Values estimated by a neural network for real and hypothetical materials.

| Crystal | Space group | Functional | Result |
|---|---|---|---|
| Hg2BrF3 | Pm | ML-r2SCAN+rVV10 | hole effective mass 2.1 m_e |
| W2RbFr3S6 | P-6m2 | ML-r2SCAN+rVV10 | hole effective mass 1.6 m_e |
| MgLi2SiSe2O2 | C2/m | ML-r2SCAN, averaged at 300 K, over all directions | ⟨m_h*⟩ 1.1 m_e |
| C12H8Cl2CuN4 | P21/c | ML-r2SCAN+rVV10 | hole effective mass 10 m_e |
| Li2ZnSnTe4 | I-4 | ML-r2SCAN+rVV10 | hole effective mass 0.6 m_e |
| C22H30N4O12Cd3 | P-1 | ML-r2SCAN+rVV10 | hole effective mass 11 m_e |
| NaIO3 | R-3c | ML-r2SCAN meta-GGA | hole effective mass 2.2 m_e |
| Fe2Ca3Cs2S3O13 | P-1 | ML-r2SCAN+U | hole effective mass 29 m_e |